Estimates, from a fitted model

Columns: ML-estimated band gap [eV]; ML-estimated formation enthalpy [eV/atom]; ML-estimated high-frequency permittivity; ML-estimated incompressibility [GPa]
Cs2GeBr6: 2.40, -1.4, 3.4, 12
Cr2Te12SiC10: 1.14, 0.44, 8.0, 19
Cs2In0.2AgAu0.8Cl6: 1.68, -1.3, 6.6, 18
K2Hg3Ge2S7.8Se0.2: 2.64, -0.64, 5.3, 25
In0.32Ga0.68As0.2Sb0.8: 0.49, -0.21, 14, 58
GdH2N0.2Nb0.8O5 (space group P2_1): 4.12, -2.4, 3.9, 90
Li0.1Na0.9NO3: 4.19, -1.0, 2.3, 25
Nd0.39Ho0.61VO4: 3.58, -3.2, 4.0, 130